Surrogate-model predictions

We ran surrogate HSE06 on an extra Li atom between lattice sites adjacent to a single N interstitial in theta-Al2O3 and found that its binding energy (positive if they attract) (between neutral defects) is 4.57 eV. We ran ML-estimated HSE06 on the Si monovacancy paired with the Cr interstitial at nearest-neighbour distance in diamond cubic Si (Fd-3m) and found that its binding energy of the +1 complex is 2 eV. We ran ML-predicted HSE06 on the Ga vacancy with the Cd-on-Ga substitution as its nearest neighbour in zinc-blende GaSb (F-43m) and found that its binding energy (positive if they attract) (between neutral defects) is 0.37 eV. We ran surrogate HSE06 on a complex of the S-on-Ge substitution and the Mg-on-Ge substitution at nearest-neighbour separation in germanium and found that its binding energy (positive if they attract) (Fermi level at the valence band's top) is 1.97 eV. We ran surrogate HSE06 on the In monovacancy adjacent to the Si_In substitutional defect in InGaZnO4 (P2/m) (an ordered alloy) and found that its binding energy (positive if they attract) (Fermi level at the conduction band's bottom) is 1.53 eV. We ran ML-HSE06 on substitutional potassium on the tin sublattice next to a tantalum atom occupying a tin site in rutile SnO2 (P42/mnm) and found that its binding energy with the Fermi level at mid-gap is 1.59 eV. When Ag at a site normally held by C and Sc occupying one Si site side by side in 4H-SiC is calculated with ML-predicted HSE06, the binding energy (positive if they attract) (between neutral defects) is 1.91 eV. We ran ML-estimated HSE06 on a single Li interstitial and Cl occupying one N site on neighbouring sites in α-GaN and found that its binding energy (positive if they attract) (Fermi level at the conduction band's bottom) is 0.22 eV. When a silver atom occupying a hafnium site paired with a Ti_Hf substitution in polar orthorhombic HfO2 is calculated with ML-HSE06, the charge-conserving binding energy for Ag_Hf(-2) + Ti_Hf(0) → Ag_Hf–Ti_Hf(-2) is 0.38 eV. We ran estimated HSE06 on a defect pair of a vanadium interstitial defect and K substituting for Ga in cubic gallium arsenide and found that its binding energy (positive if they attract) (K_Ga(-1) + vanadium_i(+1) → K_Ga–vanadium_i(0)) is 1.37 eV. We ran estimated HSE06 on one H atom in an interstitial position with C at an interstitial site as its nearest neighbour in wurtzite BeO (P63mc) and found that its E_B (neutral) is 3.17 eV. When a complex of Fe at an interstitial site and the Mg-on-Zr substitution at nearest-neighbour separation in monoclinic ZrO2 is calculated with estimated HSE06, the binding energy for E_F pinned at mid-gap is 1.33 eV. When a complex of In at a Hf site and a P_Si substitution in HfSiO4 (I41/amd) is calculated with estimated HSE06, the binding energy (attraction positive) for In_Hf(-1) + P_Si(-1) → In_Hf–P_Si(-2) is -0.02 eV. We ran estimated HSE06 on the Ge_Zn-In_Zn complex in B4 ZnO and found that its binding energy with pair and constituents neutral is 0.07 eV. When Mg in place of one Ti atom paired with Zn replacing a Sr atom in tetragonal SrTiO3 is calculated with ML-estimated HSE06, the binding energy (positive if they attract) (Mg_Ti(0) + Zn_Sr(+1) → Mg_Ti–Zn_Sr(+1)) is 0.51 eV. When Cl on F's site next to Sc on Ca's site in fluorite CaF2 is calculated with ML-estimated HSE06, the binding energy (positive if they attract) (between neutral defects) is 0.55 eV. We ran estimated HSE06 on C on the N sublattice paired with the Cd-on-Al substitution at nearest-neighbour distance in wurtzite AlN and found that its binding energy (positive if they attract) (C_N(0) + Cd_Al(0) → C_N–Cd_Al(0)) is 1.16 eV. When Ga at a site normally held by Cu paired with Ti substituting for Cu at nearest-neighbour distance in cuprite Cu2O is calculated with ML-predicted HSE06, the binding energy (positive if they attract) (Ga_Cu(+1) + Ti_Cu(+1) → Ga_Cu–Ti_Cu(+2)) is -0.43 eV. We ran ML-predicted HSE06 on S occupying one O site adjacent to Zn at a site normally held by Y in cubic Y2O3 and found that its binding energy (positive if they attract) (between neutral defects) is 2.04 eV. We ran ML-estimated HSE06 on Cl on O's site next to Fe on La's site in rhombohedral LaAlO3 and found that its binding energy with the Fermi level at mid-gap is 0.96 eV. When a complex of antimony replacing a zirconium atom and a hydrogen interstitial in Hf0.5Zr0.5O2 in hafnia's polar orthorhombic form, with Hf and Zr in alternate (001) planes is calculated with estimated HSE06, the binding energy (positive if they attract) (Sb_Zr(+1) + H_i(+1) → Sb_Zr–H_i(+2)) is -0.06 eV. We ran surrogate HSE06 on a complex of a Mn atom occupying a Ga site and substitutional Ti on the Ga sublattice in beta-Ga2O3 and found that its complex binding energy, Mn_Ga(+2) + Ti_Ga(+1) → Mn_Ga–Ti_Ga(+3) is -0.67 eV. We ran ML-predicted HSE06 on the nearest-neighbour configuration of the Hf-on-Si substitution and substitutional S on the O site in α-quartz SiO2 and found that its stabilization energy of the pair in Hf_Si(-1) + S_O(0) + e⁻ → Hf_Si–S_O(-2) is 1.11 eV. We ran surrogate HSE06 on C on the Se site paired with an extra, interstitial Na atom in zinc-blende ZnSe (F-43m) and found that its pair binding energy (C_Se(-1) + Na_i(+1) → C_Se–Na_i(0)) is 0.76 eV. When the 1NN complex of the F_O substitutional defect with the N interstitial in anatase TiO2 is calculated with ML-predicted HSE06, the binding energy of the complex formed via F_O(+1) + N_i(+1) → F_O–N_i(+2) is -0.01 eV. When Ag on Si's site next to interstitial Co in sinoite (Si2N2O) is calculated with ML-HSE06, the binding energy (positive if they attract) (Ag_Si(0) + Co_i(+1) → Ag_Si–Co_i(+1)) is 2.35 eV. When the C_O-W_La complex in hexagonal La2O3 (P-3m1) is calculated with estimated HSE06, the pair binding energy (C_O(-2) + W_La(-1) → C_O–W_La(-3)) is 1.44 eV. We ran ML-predicted HSE06 on H at an interstitial site and P on the Sn sublattice side by side in romarchite (SnO) and found that its binding energy (positive if they attract) (Fermi level at mid-gap) is 0.78 eV. We ran surrogate HSE06 on a F interstitial beside Ag at a Ge site in zinc-blende SiGe (F-43m) (an ordered alloy) and found that its binding energy at E_F = the conduction band's bottom is 0.07 eV. When Zr substituting for In and a single Nb atom replacing In side by side in bixbyite In2O3 (Ia-3) is calculated with ML-estimated HSE06, the binding energy (positive if they attract) (Nb_In(+2) + Zr_In(+1) → Nb_In–Zr_In(+3)) is -0.56 eV. When the S-on-Te substitution and the Zn interstitial side by side in zinc-blende ZnTe is calculated with ML-estimated HSE06, the reaction energy gain for S_Te(0) + Zn_i(0) → S_Te–Zn_i(0) is 0.47 eV. When Be on Mo's site next to Mg on Mo's site in bulk 2H-MoS2 is calculated with ML-HSE06, the association energy for Be_Mo(-1) + Mg_Mo(-1) → Be_Mo–Mg_Mo(-2) is 0.88 eV.